# Values estimated by a neural network for known or invented materials

Ta$_2$Mn$_2$V$_{11}$O$_{29}$ (space group #2), 300 K; ML-r2SCAN+U; lattice thermal conductivity at a grain size of 100 nm 3.49 W/mK
RbCrS$_2$ (space group #166), 300 K; ML-r²SCAN; lattice thermal conductivity at a grain size of 100 nm 5.5 W/mK
BeZn$_9$Hg$_2$Te$_{12}$ (space group #146), 300 K; ML-r2SCAN+rVV10; lattice thermal conductivity at a grain size of 100 nm 1.34 W/mK
Sr$_4$Te$_3$S (space group #166), 300 K; ML-r2SCAN+rVV10; lattice thermal conductivity at a grain size of 100 nm 3.21 W/mK
Cu$_2$MnGeSe$_2$O$_2$ (space group #42), 300 K; ML-r²SCAN; lattice thermal conductivity at a grain size of 100 nm 1.31 W/mK
AgPd$_2$(MoO$_4$)$_2$ (space group #70), 300 K; ML-r²SCAN; lattice thermal conductivity at a grain size of 100 nm 1.46 W/mK
GaF3 (space group P4/nmm), at 300 K; ML-r²SCAN; lattice thermal conductivity at a grain size of 100 nm 2.74 W/mK
CoAl$_2$S$_4$ (space group #121), 300 K; ML-r2SCAN+rVV10; lattice thermal conductivity at a grain size of 100 nm 8.8 W/mK
NiPdZrO6 (space group P42nm), at 300 K; ML-r2SCAN+U; lattice thermal conductivity at a grain size of 100 nm 4.13 W/mK
MgHgRh$_4$O$_8$ (space group #4), 300 K; ML-r²SCAN; lattice thermal conductivity at a grain size of 100 nm 5.8 W/mK
BeMgGe$_2$P$_4$ (space group #121), 300 K; ML-r²SCAN; lattice thermal conductivity at a grain size of 100 nm 12.9 W/mK
K$_2$BiP$_2$S$_7$ (space group #5), 300 K; ML-r2SCAN+rVV10; lattice thermal conductivity at a grain size of 100 nm 0.419 W/mK
CdInYSe4 (space group I-4), at 300 K; ML-r2SCAN+rVV10; lattice thermal conductivity at a grain size of 100 nm 1.12 W/mK
CuCoFeO$_4$ (space group #91), 300 K; ML-r2SCAN+U; lattice thermal conductivity at a grain size of 100 nm 7.7 W/mK
CdSeO$_3$ (space group #62), 300 K; ML-r²SCAN; lattice thermal conductivity at a grain size of 100 nm 2.57 W/mK
KLiS2O7 (space group P-1), at 300 K; ML-r²SCAN; lattice thermal conductivity at a grain size of 100 nm 0.79 W/mK